Machine-learning estimates for materials that may not exist:

crystal & space group & case & method & remark & trap level Et − Ev (0/1−) [eV] \\
\hline
K2CaYbBi2 & P-4m2 & Pb_Bi defect & ML-DD-RSH-CAM & further charges may be stable & 1.47 \\
zinc aluminate & Fd-3m & Cr_Zn defect & ML-DD-RSH-CAM & further charges may be stable & 7.36 \\
MgTiN2 & R-3m & V_N defect & ML-DD-RSH-CAM & further charges may be stable & 1.62 \\
CdAlAsSe & R3m & N_Se defect & ML-r2SCAN+rVV10 with HSE06 band edges & further charges may be stable & 0.08 \\
Cu2ZnSiSe4 & Pmn21 & P on Si's site & ML-r2SCAN with HSE06 band edges & further charges may be stable & 1.18 \\
SnSeS & P3m1 & N_S defect & ML-r2SCAN+rVV10 with HSE06 band edges & further charges may be stable & 0.92 \\
In2SbAs & P212121 & V_As defect & ML-r2SCAN+rVV10 with HSE06 band edges & further charges may be stable & 0.36 \\
gallium mononitride & P63mc & C_N defect & ML-hybrid DFT (HSE06) & further charges may be stable & 0.81 \\